Predictions of a model fitted to DFT for materials that may not exist:

[ML-DFT-r2SCAN] Pd16Sc7 (I-42m): imaginary part of the dielectric function at 633 nm = 20.5
[ML-r2SCAN and r2SCAN+rVV10] SrCdGeSe4 (Ama2): linear birefringence = 0.286
[ML-r2SCAN+U and HSE06] MgMo2O4 (Fd-3m): intensity of the strongest IR band = 2517 km/mol
[ML-DFT-r2SCAN] GeVSe2 (P-6m2): resistivity scaling figure of merit ρλ for the best axis = 17.7 ×10⁻¹⁶ Ω m²
[ML-r2SCAN+rVV10 and r2SCAN] Ag2GeSe2S (Cmc21): maximum g33 over all directions = 56 mV m/N
[ML-DFT-r2SCAN] LaB4Ag (P-6m2): 550 nm reflectance = 41.0 %
[ML-DFT-r2SCAN] Ga2Ag5Ge3AsPt10 (P4/nbm): elastic constant C33 = 210 GPa
[ML-r2SCAN+rVV10] Fe2KS3 (Cmcm), calculated at 300 K: lattice thermal conductivity κL = 1.08 W m-1 K-1
[ML-DFT-r2SCAN] Fe2Ca3Se8 (R-3c): energetic preference for ferromagnetism over the lowest-lying alternative ordering = -64 meV per magnetic atom
[ML-DFT-r2SCAN] Sc3Cl3PdAu2 (P-62m): ħω_p,min = 0.99 eV
[ML-DFT-r2SCAN] ZnAg2Sr (Pnma): interband imaginary permittivity ε″ at 2 eV = 13.9
[ML-DFT-r2SCAN] Rb2MgThSe4 (P2/m): r²SCAN energy gap without spin-orbit interaction = 2.30 eV
[ML-DFT-r2SCAN] Sr2ZnGe2OSe6 (P-421m), (201) surface: isotropic surface stress f (tensile positive) = 0.31 N/m
[ML-r2SCAN+rVV10 and r2SCAN] La4N2Te3 (C2/c): intensity of the strongest IR band = 2701 km/mol
[ML-DFT-r2SCAN] Ba2Ge5In4 (Fmmm): spectral extent of optical hyperbolicity = 0.000 eV
[ML-DFT-r2SCAN] ordered ErSe0.25S0.75 (Pm-3m): D(EF) = 0.414 per eV per atom
[ML-DFT-r2SCAN] In2K2Sb2O7 (P-3m1): largest frequency gap in the phonon band structure = 204 1/cm
[ML-DFT-r2SCAN] GaNd2Si (P2_1/m): spectral extent of optical hyperbolicity = 0.000 eV
[ML-r2SCAN+rVV10] Tl (0001) coating on B-terminated MgB2 (0001) (aluminium diboride type) (remark: this method failed a lab check): Young–Dupré contact angle = 0 degrees
[ML-DFT-r2SCAN] AuAgCs2H6 (I4/mmm): splitting between the lowest and second-lowest conduction bands = 0.96 eV
[ML-DFT-r2SCAN] CoTc8 (I4/mmm): ħω_p,min = 4.48 eV
[ML-r2SCAN+rVV10] K3CeAc3S8 (R-3m): splitting between the lowest and second-lowest conduction bands = 0.08 eV
[ML-r2SCAN shifted to the HSE06 gap] LiZr2(PO4)3 (R-3c): optical constant n at 589 nm = 1.69
[ML-r2SCAN shifted to the HSE06 gap] Nb2Ca2BaO8 (R-3): optical birefringence (λ → ∞) = 0.038
[ML-DFT-r2SCAN] Sr3N5 (P-62m): 650 nm reflectance = 38.8 %
[ML-r2SCAN+rVV10] Zr3Mn3WS4O9 (P-1), at 300 K: phonon thermal diffusivity Dph = 1.40 mm²/s
[ML-r2SCAN+rVV10] BiSrF3 (P2_1/c): elastic constant C12 = 38 GPa
[ML-r2SCAN shifted to the HSE06 gap] UTmO4Cl (P-1): ideal solar cell efficiency η (thickness L = 0.5 μm, direct absorption) = 0.5 %
[ML-r2SCAN+U] NiInAlO4 (Imma), at 300 K: median phonon lifetime (heat-carrying modes) = 40.3 ps
[ML-DFT-r2SCAN] TiCoMgAl (F-43m): P-wave velocity VP = 6.93 km/s
[ML-DFT-HSE06] NbLaBa2O6 (P2_1/c), (010) surface, from the bulk band edges: conduction band minimum below the vacuum level = 1.73 eV
[ML-DFT-r2SCAN] Sn4NiY (P2_1/m): net magnetization = 0.020 T